Machine-learning estimates for real and hypothetical materials.

Within ML-r²SCAN, KH2C10O8S4 [P-1] is found to have a net magnetization of 0.004 μB/atom.
tetragonal Ag2InGaS4 [I-4] (at 300 kelvin) was studied in ML-r²SCAN, where its κ_lat (c axis) equals 0.74 W m⁻¹ K⁻¹.
Within ML-r²SCAN, cubic Ca2MgTeO6 [Fm-3m] is found to have a mean polar LO phonon energy of 56.9 meV.
Within ML-r2SCAN+rVV10, amorphous Ge6S53Te41 (remark: a learned potential made the glass) is found to have an average coordination number of 2.2.
Within ML-HSE06, monoclinic Ba2Ge3SiO10 [C2/m] is found to have a V/N of 13.5 Å³ per atom.
tetragonal RaTi2In6Cu4Se8S7 [I-42m] (at 300 kelvin) was studied in ML-r²SCAN, where its lattice heat diffusivity equals 0.69 mm²/s.
cubic NbMnRuIr [F-43m] was studied in ML-r²SCAN, where its energy of formation including the spin-orbit interaction equals -0.46 eV/atom.
Within ML-r2SCAN+U shifted to the HSE06 gap, CuGa3O5 [C2/m] is found to have a direct optical absorption coefficient α at λ = 589 nm of 0.0 per μm.
MnIrSi2 [P21] was studied in ML-r²SCAN, where its elastic stiffness C33 equals 327 GPa.
Within ML-r²SCAN, tetragonal Sb2RuPt [P4/mmm] is found to have an absolute value of the spin polarization at E_F of 5.4 %.
hexagonal YPt4Ga6 [P-6m2] was studied in ML-r²SCAN, where its bulk modulus of elasticity equals 146 GPa.
trigonal KNaBi2Mo2W2O16 [P-3m1] was studied in ML-r²SCAN, where its V/N equals 16.0 Å³ per atom.
the spinel ZnAl2S4 (100)/orthorhombic GeAsSe (001) interface was studied in ML-r2SCAN+rVV10, where its potential step due to the interface dipole equals 0.62 eV.
orthorhombic La2RhIrGa4 [Amm2] was studied in ML-r²SCAN, where its compressional wave velocity equals 3.75 km s⁻¹.
hexagonal NbCu6As3O16 [P-62c] was studied in ML-r2SCAN+U+rVV10, where its energetic preference for ferromagnetism over the lowest-lying alternative ordering equals -15 meV per magnetic atom.
tetragonal Lu3B4Mo5Os2W6 [P4/nmm] was studied in ML-r²SCAN, where its density of states at the Fermi level equals 0.426 per eV per atom.